Predictions of a model fitted to DFT for known or invented materials (not simulated directly)

ML-RPBE run on cubic Na6Ni7O16 [I-43d, No. 220], (211) facet finished: RPBE-calculated carbon adsorption energy ΔE_C* = 2.47 eV
ML-r²SCAN run on orthorhombic CrMn4C3 [Cmcm, No. 63], (013) facet finished: energy of oxygen adsorption with the regularized-restored SCAN (r²SCAN) functional = -1.00 eV
an ML model of the study of adsorption in HSE06 (starting from r2SCAN's structures) run on cubic Al3RhO6 [Ia-3, No. 206], (111) facet finished: ΔE_ads(H2O) at the HSE06 level = -1.71 eV
ML-r²SCAN run on Nb3Ge5 [P-4n2], (100) surface finished: adsorption energy of CH3 calculated with the r²SCAN functional = 0.33 eV
ML-RPBE run on triclinic ordered Ba0.5Ca0.5GePSe2 [P-1, No. 2], (001) facet finished: RPBE-calculated sulfur adsorption energy ΔE_S* = 0.38 eV
ML-r²SCAN run on tetragonal Co4NbTe4 [I4/m, No. 87], (231) facet finished: energy of nitrogen adsorption with the regularized-restored SCAN (r²SCAN) functional = 0.60 eV
an ML model of the study of adsorption in HSE06+D4 (starting from r2SCAN's structures) run on monoclinic Ni3RuSb3 [P21/m, No. 11], (001) facet finished: adsorption energy ΔE_Cl calculated with HSE06+D4 = -0.76 eV
an ML model of the study of adsorption in HSE06 (starting from r2SCAN+rVV10's structures) run on RhPt2Zn6 [C2/m], (001) surface finished: ΔE_ads(CO) at the HSE06 level = -0.90 eV
an ML model of the study of adsorption in HSE06+D4 (starting from r2SCAN+rVV10's structures) run on Sr2MgSe3 [C2/c], (110) surface finished: adsorption energy ΔE_O calculated with HSE06+D4 = 1.32 eV
ML-RPBE run on monoclinic ZrPaSi2 [C2/c, No. 15], (001) facet finished: RPBE-calculated oxygen adsorption energy ΔE_O* = -1.82 eV
ML-RPBE run on tetragonal TiV5B8 [P-4m2, No. 115], (110) facet finished: RPBE-calculated nitrogen adsorption energy ΔE_N* = -1.52 eV
ML-RPBE run on triclinic V6Ga2Al [P-1, No. 2], (10-1) facet finished: RPBE-calculated oxygen adsorption energy ΔE_O* = -2.01 eV
an ML model of the study of adsorption in HSE06+D4 (starting from r2SCAN's structures) run on orthorhombic Ca3Zn4 [Immm, No. 71], (114) facet finished: ΔE_ads(OH) at the HSE06-D4 level = -2.00 eV
an ML model of the study of adsorption in HSE06 (starting from r2SCAN's structures) run on cubic MnGe [Pm-3m, No. 221], (111) facet finished: ΔE_ads(HCOO) at the HSE06 level = -1.31 eV
ML-RPBE run on IrAg3 [P42/mnm], (111) surface finished: CO adsorption energy (RPBE) = -1.70 eV
ML-RPBE run on orthorhombic In2Al [Fmmm, No. 69], (001) facet finished: RPBE-calculated hydrogen adsorption energy ΔE_H* = 0.51 eV